crystal, space group, functional, K_0 [GPa]
tetragonal Mg5Ni3O8, #123, ML-r2SCAN, 182
tetragonal HgTi39N40, #79, ML-r2SCAN, 282
trigonal ordered NbS0.5Se1.5, #156, ML-r²SCAN+rVV10, 47.1
SrSnSi2O6, Cm, ML-r²SCAN+U, 62
trigonal ordered Fe2Ge0.5Si0.5, #156, ML-r2SCAN, 157
cubic Pd5Au6Sn, #216, ML-r2SCAN, 163
monoclinic Mg2FeSiAg, #12, ML-r2SCAN, 77
cubic RhAgHgCu, #216, ML-r²SCAN+rVV10, 152
SrLaTa2Ge2, P4mm, ML-r2SCAN, 71
cubic Sc3Co8Be12P6, #225, ML-r2SCAN, 168
Y5Mn2C7, Cmmm, ML-PBEsol, 135
tetragonal Sr3PbSeS3, #123, ML-r²SCAN+rVV10, 53
NaLiTiNiO4, P-1, ML-r2SCAN, 130
monoclinic La8In2Ni2Se9, #14, ML-PBEsol, 62
NiNp3O6, P2/m, ML-r²SCAN+U, 154
trigonal Mn8Te9, #164, ML-r2SCAN, 46.1
trigonal BaSrCaMgSe4O4, #156, ML-r²SCAN+rVV10, 54
trigonal Yb3LaSb2, #164, ML-r2SCAN, 44.9
trigonal TlTeI, #156, ML-r²SCAN+rVV10, 17.6
Hf10Ti5Zn3Sn2, Cmmm, ML-r2SCAN, 113
orthorhombic Zn7GaSi5, #25, ML-r2SCAN, 81
tetragonal ZrRu2Al2B, #123, ML-r2SCAN, 192
Ni6Pd5Pt, Immm, ML-r2SCAN, 194
LiCuO2, P-1, ML-r2SCAN, 82